Estimates from a network trained on simulations for materials that may not exist (not simulated directly)

Crystal	Space group	System	Method	Remark	Result
non-crystalline Ta0.39Si0.33Ti0.28O1.679N0.344	-	-	an ML model of a learned potential	-	specific mass 4.91 g cm⁻³
CuBSe2	Pna21, No. 33	Pr replacing Cu, at the defect's most favorable μ limit	ML-r2SCAN with HSE06 band edges	further charges may be stable	formation energy with the Fermi level at midgap 5.31 eV
non-crystalline (HfO2)0.742(Al2O3)0.164(Ta2O5)0.094	-	-	ML-r2SCAN+rVV10	a learned potential made the glass	Young's modulus 145 GPa
HgCd2ZnSe4	I-4, No. 82	Cd vacancy, at the defect's most favorable μ limit	ML-r2SCAN+rVV10 with HSE06 band edges	further charges may be stable	formation energy with the Fermi level at midgap 1.56 eV
MgCa3O4	P63mc, No. 186	-	ML-r²SCAN	-	G 38.7 GPa
ditantalum nitride (Ta2N)	Pbcn, No. 60	-	ML-r²SCAN	-	ΔH_f -1.01 eV/atom
ZrFeTa4	C2/m	-	ML-r²SCAN	-	estimated band-gap energy 0.00 eV
Ba3MgRu2O9	P-3m1	-	ML-r²SCAN	-	static relative permittivity 24.1
amorphous Mg16Te56Se28	-	-	ML-r2SCAN+rVV10	a learned potential made the glass	Young's modulus 22.8 GPa
Ti2GeN	P63/mmc	neutral Ge vacancy, Ge-rich	ML-r²SCAN	-	energy of formation 1.40 eV
rubidium molybdate (Rb2MoO4)	C2, No. 5	-	ML-r²SCAN	-	r2SCAN electronic dielectric constant 2.57
YBe2(BO3)2(OH)·H2O	P1	-	ML-r2SCAN+rVV10	-	average electron effective mass 0.64 m_0
Sc19Ni3PdRu15N2	Ibam, No. 72	-	ML-r²SCAN	-	ΔH_f -0.71 eV/atom
LiErSn	P63mc, No. 186	paired Li-on-Er and Er-on-Li antisites, charge: 0	ML-r²SCAN	-	site-exchange energy for two neighboring atoms 1.50 eV
(100)-oriented Y2FeCo2 surface	Immm, No. 71	-	ML-r²SCAN	-	surface formation energy 1.46 J/m2
Ag3Sb on ZnSe(110)	-	-	ML-r2SCAN with HSE06 band edges	this method failed a lab check	electron injection barrier 1.17 eV
KSc(SO4)2	P-3m1, No. 164	-	ML-r²SCAN	-	average electron effective mass 1.46 m_0
W3Se2S4	P3m1, No. 156	Al replacing W	an ML model of the study of a defect (r2SCAN, against HSE06's band edges)	further charges may be stable	ΔH_f of the defect at E_F = E_VBM + E_g/2 in its most favorable growth limit 1.74 eV
ruthenium metal (Ru)	P63/mmc, No. 194	dilute Mo dopant	ML-r²SCAN	-	ΔH_sol (elemental solute reference) -0.24 eV
Sc2C	R-3m	(10-14) surface	ML-RPBE	-	ΔE_H (RPBE) -1.01 eV
Zn2In3GaS8	I-42m	-	ML-r²SCAN	without LO-TO splitting	highest optical phonon frequency at Γ 362 cm-1
YFe2	Fd-3m	-	ML-r²SCAN	-	intraband plasma frequency 3.41 eV
BaGa2SiS6	P1, No. 1	-	ML-r²SCAN	-	electronic part of the relative permittivity (ε_el) 5.13
(041)-oriented V5P2N surface	Pbam, No. 55	-	ML-r²SCAN	-	energy of adsorption of CH3 (r²SCAN meta-GGA) -0.32 eV